{"formula": "Hf2Zr3Sb5Ir5", "sg": "P-1", "xc": "ML-r2SCAN", "ΔE to next VB (same spin) [eV]": 0.027}
{"formula": "tetragonal Pt₃Fe₂Mo", "sg": "P4/mmm", "xc": "ML-r2SCAN", "elastic constant C33 [GPa]": 369}